According to ML-DFT (r2SCAN), La4N2Te2Se in No. 12 has a hole polaron binding energy of 48 meV.